Calculated results with some random noise added

| Compound | Symmetry | System | Functional | Remark | Result |
|---|---|---|---|---|---|
| 4H-silicon carbide | - | complex formed by a Sc substitutional on Si and a vanadium substitutional on Si | approximate HSE | - | pairing energy (isolated defects minus complex) for Sc<sub>Si</sub><sup>0</sup> + vanadium<sub>Si</sub><sup>+</sup> ⇌ (Sc<sub>Si</sub>–vanadium<sub>Si</sub>)<sup>+</sup> 0.5 eV |
| monoclinic HfO2 | P21/c | N_O-V_O pair | approximate HSE06 | N_O–v_O(+6) may not be converged | binding energy (attraction positive) for N_O(+4) + v_O(+2) → N_O–v_O(+6) -1.18 eV |
| α-Al2O3 | - | one Ga atom in place of a host Al atom in the first coordination shell of a vacancy left by a missing O atom | approximate HSE06 | some electrons of Ga_Al(-2) may be the host's own | association energy for Ga_Al(-2) + v_O(0) → Ga_Al–v_O(-2) 1.91 eV |
| Hf0.5Zr0.5O2 in hafnia's polar orthorhombic form, with Hf and Zr in alternate (001) planes | - | Y_Hf substitutional defect as a nearest neighbour of Al substituting for Zr | approximate HSE06 | - | binding energy associated with Al_Zr(-1) + Y_Hf(-1) → Al_Zr–Y_Hf(-2) 0.55 eV |
| monoclinic ZrO2 | P21/c | Si_Zr-V_O complex | approximate HSE06 | - | energy gain upon Si_Zr(0) + v_O(+2) → Si_Zr–v_O(+2) 1.19 eV |
| alpha-quartz SiO2 | P3221 | nearest-neighbour configuration of substitutional P on the Si site and C on the Si sublattice | approximate HSE06 | the host may rearrange around C_Si–P_Si(-1); some electrons of C_Si(-2) may be the host's own; the host may rearrange around C_Si(-2) | binding energy when E_F lies at the conduction band's bottom 1.24 eV |
| β-Si3N4 | - | C on Si's site next to O on N's site | approximate HSE06 | the host may rearrange around O_N(-1) | defect-pair binding energy for C_Si(-1) + O_N(-1) → C_Si–O_N(-2) 2.38 eV |
| wurtzite GaN | - | Cd-on-Ga substitution adjacent to a single Be atom replacing Ga | approximate HSE06 | the host may rearrange around Be_Ga–Cd_Ga(+1) | binding energy evaluated at the valence band's top 0.91 eV |
| LiTaO3 | - | +5 state of P_int, rhombohedral | approximate r2SCAN | In r2SCAN a form with the displaced host atom further from the guest, or the host further rearranged, lies up to 1.1 eV below the lowest compact form; The lowest form's or the saddle's largest moves, in the smaller cell and then in HSE06, add up to over 0.8 Å, so HSE06's value is less sure | hopping barrier for long-range diffusion (in all three dimensions) 2.28 eV |
| wurtzite AlN | - | 1NN complex of substitutional Ga on the Al site with one O atom in place of a host N atom | approximate HSE06 | - | binding energy in the neutral charge state 0.46 eV |